Estimates, from a fitted model

# ML-estimated forbidden gap [eV]; ML-estimated ΔH_f [eV/atom]; ML-estimated shear modulus [gigapascals]
MoS0.87Se1.13: 1.67 -0.88 36.6
Li0.1Zn0.9Ge1.6In0.4N3: 2.81 -0.36 89
Ba2As1.55Bi0.45Se5: 1.26 -1.15 17.7
K9Bi13Te24: 0.53 -0.51 15.2
BiOS2Y: 1.02 -1.84 32.7
Br6K4Pb: 3.85 -1.68 7.0
Rh0.25Ge0.75S1.9: 2.06 -0.46 18.2
Al0.94Ga0.06P: 2.49 -0.78 48.1